Estimates, from a fitted model

ML-estimated heat of formation [eV/at.]:
K3Au7: -0.28
Ti0.5Mo0.5N0.96: -1.14
Ni6C2Se3O14: -1.16
Ca2Se: -1.54
BaNdHgRhO5: -2.17
Bi4Co: 0.07
LuO2: -3.35
Cl5N: 0.12
SbBr5: -0.47
HfPd2: -0.82
Na2NiF4: -2.70
Tl2PbCl6: -1.03
InSiS3: -0.77
Si2Pt: -0.44
BiCuTe2: -0.20
ReBr3: -0.52